ML estimates.

## CrGd3O7 [Pnma]
ML-r2SCAN+U shifted to the HSE06 gap results
efficiency of an ideal solar cell 0.5 μm thick by direct absorption: 19.3 %

## Rb2Na2ZrS4 [C222]
ML-r2SCAN+rVV10 shifted to the HSE06 gap results
efficiency of an ideal solar cell 0.5 μm thick by direct absorption: 0.1 %

## ordered Hf0.5Ti0.5PdBi [Pm]
ML-r2SCAN shifted to the HSE06 gap results
efficiency of an ideal solar cell 0.5 μm thick by direct absorption: 10.6 %

## C12H10N2ZnO4 [C2/c]
ML-r2SCAN+rVV10 shifted to the HSE06 gap results
efficiency of an ideal solar cell 0.5 μm thick by direct absorption: 0.1 %

## C14F8N2O8 [P-1]
ML-r2SCAN+rVV10 shifted to the HSE06 gap results
efficiency of an ideal solar cell 0.5 μm thick by direct absorption: 1.6 %

## TlLi2CsCl6 [Cm]
ML-r2SCAN+rVV10 shifted to the HSE06 gap results
efficiency of an ideal solar cell 0.5 μm thick by direct absorption: 1.0 %

## CdAuO2 [C2/m]
ML-r2SCAN shifted to the HSE06 gap results
efficiency of an ideal solar cell 0.5 μm thick by direct absorption: 11.4 %

## Rb6Cs2FrBr9 [P-6]
ML-r2SCAN shifted to the HSE06 gap results
efficiency of an ideal solar cell 0.5 μm thick by direct absorption: 0.0 %